a-As26Ge17S57
functional: ML-r2SCAN+D3
remark: a learned potential made the glass
formation energy E_f: -0.16 eV atom⁻¹

melt-quenched amorphous silicon hafnium lanthanum oxynitride (Hf/(Si+Hf+La) = 0.27, La/(Si+Hf+La) = 0.13, N/(N+O) = 0.11)
functional: ML-r2SCAN+rVV10
remark: a learned potential made the glass
material density: 4.82 g/cm3

Li₂SnO₃ (lithium stannate) (Cc), lithium vacancy hopping, ion charge: 1, path: the easiest
functional: ML-r2SCAN+rVV10 on a learned potential's paths
migration energy barrier: 0.60 eV

Rb2MoO4 (C2/m), (001) surface
functional: ML-r2SCAN+rVV10
ionization potential: 6.71 eV

melt-quenched amorphous lanthanum silicon oxynitride (Si/(La+Si) = 0.42, N/(N+O) = 0.52)
functional: ML-r2SCAN
remark: a learned potential made the glass
low-frequency dielectric constant: 20.9

melt-quenched amorphous Te₀.₅₈Ge₀.₃₅As₀.₀₇
functional: ML-r2SCAN+D3
remark: a learned potential made the glass
formation energy E_f: 0.07 eV atom⁻¹

Mg2GeSiAs4 (I-4)
functional: ML-GW (G0W0 from HSE06)
predicted band gap: 2.16 eV

Pd₃Co on top of a-HfO₂
functional: ML-r2SCAN
remark: a learned potential made the glass
work of separation W_sep without relaxation: 1.38 J/m²

LiGd2OsO6 (C2/c), interstitial H
functional: an ML model of the study of a defect (r2SCAN, against HSE06's band edges)
remark: further charges may be stable
E_f(defect) at EF = (EV + EC)/2 for the most favorable chemical potentials: 0.70 eV

melt-quenched amorphous Se₀.₄₆Te₀.₃₁In₀.₂₃
functional: ML-r2SCAN+rVV10
remark: a learned potential made the glass
material density: 5.48 g/cm3

Li₂Cu₂VS₄ (I4̄2m)
functional: ML-r2SCAN
hole effective mass mp*: 2.26 m0

ZrS₃ (zirconium trisulfide) (P2₁/m), (101̄) surface plane, from the bulk band edges
functional: ML-HSE06
ionization potential: 6.40 eV

MgNi₁₂Ga₃ (P4/mmm)
functional: ML-r2SCAN
electrical resistivity at 300 K: 15.8 μΩ·cm

melt-quenched amorphous Se₀.₅₅Si₀.₄₅
functional: ML-r2SCAN+D3
remark: a learned potential made the glass
predicted bandgap without tail states: 2.07 eV

ZrSn2 (P21/c)
functional: ML-r2SCAN
Drude plasma energy ħΩ_p: 3.18 eV

V₂Ru₃Pt₃ (Pmmm)
functional: ML-r2SCAN
Drude plasma energy ħΩ_p: 5.01 eV